| Formula | Space group | Theory | Predicted Eg (direct) [eV] |
|---|---|---|---|
| KPd(TeO₄)₂ | C2/m, No. 12 | ML-HSE | 2.1 |